compound; space group; system; functional; remark; result
Ca2 O5 Sr3; No. 12; -; ML-DFT (r2SCAN); -; G 65 GPa
BaO2; I4/mmm; F on O's site; ML-hybrid DFT (HSE06); further charges may be stable; charge-state transition level (1+/0) referenced to the VBM 0.91 eV
In0.125Al0.3125Ga0.5625As/In0.0625Al0.9375P grown on GaAs(001); -; -; ML-HSE06 with spin–orbit coupling; this method failed a lab check; conduction band offset E_c(In0.0625Al0.9375P) − E_c(In0.125Al0.3125Ga0.5625As) -0.43 eV
amorphous YAlTaOx (Y:Al:Ta = 63:22:15); -; -; ML-DFT (r2SCAN); a learned potential made the glass; static dielectric constant ε_0 17.3
TiCo3 on top of AlN(000-1); -; -; ML-r²SCAN with HSE06 band edges; this method failed a lab check; n-type SBH 2.32 eV
orthorhombic InGaN2(010) [wurtzite (10-10)]/tetragonal CuInSe2(101) heterostructure; -; -; ML-r²SCAN+rVV10 with HSE06 band edges; -; valence band offset E_v(InGaN2) − E_v(CuInSe2) -0.80 eV
YScO3/CaZr0.25Sn0.75O3 grown on CaZr0.5Ge0.5O3(001); -; -; an ML model of a dielectric-dependent hybrid with spin–orbit coupling; this method failed a lab check; valence band offset E_v(YScO3) − E_v(CaZr0.25Sn0.75O3) 0.91 eV
Cu3 Nb1 S4; No. 215; Cl on the S site (ClS); ML-r²SCAN with HSE06 band edges; further charges may be stable; charge-state transition level (0/1−) referenced to the VBM 2.53 eV
Ce1 In1 Se1 Sn3 Te2; No. 150; (0001) surface; ML-r²SCAN+rVV10; -; E_vac − E_F 4.47 eV
S3 Tm2; No. 12; (221) surface, from the bulk band edges; ML-hybrid DFT (HSE06); 4f levels left out; ionization potential 6.28 eV
Li4NiPdO6; C2; -; ML-r²SCAN+U; -; formation energy per atom -1.54 eV per atom
Cl1 Te1 Y1; No. 156; -; ML-r²SCAN+rVV10; without LO-TO splitting; maximum zone-center phonon frequency (no LO-TO splitting) 223 1/cm
Ca1 Cl8 Cu2 K1; No. 2; -; ML-hybrid DFT (HSE06); -; estimated E_gap 0.79 eV
Al7 Ga1 Ge12 N16; No. 85; -; ML-DFT (r2SCAN); -; ω_p 2.44 eV
Nb3In on top of InGaAs2(001); -; -; ML-DFT (r2SCAN); -; specific interfacial energy 0.31 J/m^2
Ba8 N2 Pt1; No. 12; -; ML-r²SCAN+rVV10; -; ω_p 1.35 eV
amorphous As20Ga13Te34Se33; -; -; ML-r²SCAN+D3; a learned potential made the glass; estimated band gap excluding tail states 1.18 eV
Al11 N12 Y1; No. 26; -; ML-HSE06 with spin-orbit coupling where it matters, over all directions; -; average electron effective mass 0.36 m_e
Al1 Sc1 Te3; No. 40; -; ML-r²SCAN and r²SCAN+rVV10; -; static ε_r 11.7
LaAgZnF6; P42nm; -; ML-hybrid DFT (HSE06); -; estimated E_gap 4.71 eV
RuOsSi3; Pbcn; Os migration by the vacancy mechanism, charge: 2, path: the easiest; ML-HSE06 on a learned potential's paths; -; barrier height for migration 2.86 eV
Co1 Pd8 Zn1; No. 164; -; ML-DFT (r2SCAN); -; formation energy per atom -0.10 eV per atom
Nb1 Nd1 O4; No. 13; -; ML-DFT (r2SCAN); -; effective hole mass 2.17 m_e
YAu on top of Si(100); -; -; ML-r²SCAN with HSE06 band edges; this method failed a lab check; n-type SBH 0.11 eV
single-layer GaS/ZrSiTe interface; -; -; ML-r²SCAN+rVV10; -; unrelaxed work of separation W_sep 0.24 J/m^2
Cd3 Se4 Zn1; No. 215; Cd interstitial (Cd_i), in the growth that favours it most; ML-r²SCAN+rVV10 with HSE06 band edges; further charges may be stable; midgap formation energy 0.77 eV
Ba(110) on top of berlinite-structured AlPO4(10−12); -; -; ML-r²SCAN+rVV10; this method failed a lab check; work of separation 1.20 J/m^2
Ir1 O6 Ti1; No. 44; -; ML-r²SCAN+rVV10; -; formation energy per atom -1.45 eV per atom
LaPd5 on top of AlGaSb2(110); -; -; ML-r²SCAN with HSE06 band edges; this method failed a lab check; n-type SBH 0.48 eV
amorphous zirconium strontium oxide (Sr/(Zr+Sr) = 0.24); -; -; ML-r²SCAN with HSE06's shift; "a learned potential made the glass; this method failed a lab check"; estimated optical band gap (Tauc) 5.23 eV
fcc Pt(100)/trigonal MgBr2(0001) stack; -; -; ML-r²SCAN+rVV10 with HSE06 band edges; this method failed a lab check; n-type SBH 2.25 eV
C9H6OS; No. 2; -; ML-hybrid DFT (HSE06); -; electronic dielectric constant 3.31